Surrogate-model predictions for possibly hypothetical materials (not simulated directly)

With ML-r2SCAN, we obtain for Nb₂Ba₆O₁₁ [P1] an average electron effective mass of 1.62 m0. Calculations on K₂B₆H₆ [Fm-3m] with ML-r2SCAN yield an average electron effective mass of 0.84 m0.